Surrogate-model predictions for real and hypothetical materials (not calculations).

At the ML-r2SCAN meta-GGA level, the (011) surface plane of Ir3TiZr2 in Immm shows an adsorption energy of N by r2SCAN of -1.5 eV.

At the ML-r2SCAN meta-GGA level, the (0001) surface plane of AlBe2CuO4 in P-3m1 shows an adsorption energy of H by r2SCAN of 0.4 eV.

At the ML-r2SCAN meta-GGA level, the (100) surface of Pt3GaS5 in P212121 shows an adsorption energy of H by r2SCAN of -0.5 eV.

At the ML-r2SCAN meta-GGA level, the (010) surface plane of Pd28Ni7Tl3 in Cmc21 shows an adsorption energy of O by r2SCAN of 1.5 eV.

At the ML model of the study of adsorption in HSE06 (starting from r²SCAN's structures) level, the (100) surface plane of Au6Pd2V in Pm shows an adsorption energy of S by HSE06 of -0.6 eV.

At the ML-RPBE level, the (010) surface of V2Fe7Ga3 in P-1 shows an adsorption energy of NH2 by RPBE of -0.6 eV.

According to ML-BEEF-vdW, on RPBE's structures, the (10-10) surface of TaSi2 in P6422 has an adsorption energy of OH by BEEF-vdW of -1.4 eV.

According to an ML model of the study of adsorption in HSE06 (starting from r²SCAN's structures), the (110) surface of MnAl3Si2 in Pbcn has an adsorption energy of H by HSE06 of -0.6 eV.

According to ML-r2SCAN meta-GGA, the (001) surface plane of ZrGeSb in P4/nmm has an adsorption energy of N by r2SCAN of 0.3 eV.

According to an ML model of the study of adsorption in HSE06 (starting from r²SCAN's structures), the (110) surface plane of TaZr2HfN4 in P2/m has an adsorption energy of H by HSE06 of -0.8 eV.

At the ML-r2SCAN meta-GGA level, the (110) surface plane of AgMo3 in Fm-3m shows an adsorption energy of NH3 by r2SCAN of -1.0 eV.

According to ML-BEEF-vdW, on RPBE's structures, the (111) surface of Mg4Ru6GeAs6 in Im-3m has an adsorption energy of N by BEEF-vdW of 0.1 eV.

According to ML-r2SCAN meta-GGA, the (10-17) surface plane of Ga2Cr2C in R-3m has an adsorption energy of F by r2SCAN of -1.2 eV.

According to ML-RPBE, the (201) surface plane of Ti3Ge2 in P4/mbm has an adsorption energy of O by RPBE of -2.6 eV.

At the ML-r2SCAN meta-GGA level, the (110) surface plane of CdAu2Sc in Fm-3m shows an adsorption energy of O by r2SCAN of -1.3 eV.

According to ML-r2SCAN meta-GGA, the (0001) surface plane of MnCo3 in P63/mmc has an adsorption energy of CH3 by r2SCAN of 0.3 eV.

According to ML-r2SCAN meta-GGA, the (10-14) surface of WCoP2 in P63/mmc has an adsorption energy of H by r2SCAN of -0.8 eV.

At the ML-RPBE level, the (10-11) surface plane of Mo6Hf3C8 in P-31m shows an adsorption energy of OH by RPBE of -1.0 eV.

At the ML-RPBE level, the (20-21) surface plane of Sn3Pt2NiSc3 in P-62m shows an adsorption energy of H by RPBE of -0.5 eV.

At the ML-RPBE level, the (001) surface plane of Co2YGe2 in I4/mmm shows an adsorption energy of NH2 by RPBE of -0.7 eV.

At the ML model of the study of adsorption in HSE06 (starting from r²SCAN's structures) level, the (110) surface plane of ordered Ga1.5In0.5O3 in Cmc21 shows an adsorption energy of CO by HSE06 of -0.2 eV.

According to ML-RPBE, the (110) surface plane of ordered Zn0.5Cd0.5Ag in Fm-3m has an adsorption energy of H by RPBE of 0.3 eV.

According to ML-r2SCAN meta-GGA, the (110) surface of TiNiRhIn in F-43m has an adsorption energy of H by r2SCAN of -0.7 eV.

At the ML-RPBE level, the (01-18) surface plane of Ca2Na5 in R-3m shows an adsorption energy of CO by RPBE of -0.5 eV.

According to ML-RPBE, the (111) surface plane of Ga3Ni20P6 in Fm-3m has an adsorption energy of H by RPBE of -0.4 eV.

According to ML-RPBE, the (21-34) surface plane of ScBi3O6 in R-3 has an adsorption energy of Cl by RPBE of 0.2 eV.

According to an ML model of the study of adsorption in HSE06 (starting from r²SCAN's structures), the (110) surface plane of SnP in I4mm has an adsorption energy of CO by HSE06 of -0.1 eV.

At the ML model of the study of adsorption in HSE06+D4 (starting from r²SCAN's structures) level, the (100) surface plane of TaRuO4 in I41md shows an adsorption energy of H by HSE06+D4 of -1.3 eV.

At the ML model of the study of adsorption in HSE06 (starting from r²SCAN's structures) level, the (111) surface of Pd14ZnSi in I4/mmm shows an adsorption energy of H by HSE06 of -0.7 eV.

At the ML-r2SCAN meta-GGA level, the (111) surface plane of CrY6Ge in Pmm2 shows an adsorption energy of F by r2SCAN of -3.5 eV.

According to ML-BEEF-vdW, on RPBE's structures, the (10-1) surface of Co3Al8 in C2/c has an adsorption energy of N by BEEF-vdW of -0.9 eV.

According to ML-RPBE, the (0001) surface plane of Co8ZrC7 in R-3m has an adsorption energy of C by RPBE of 2.5 eV.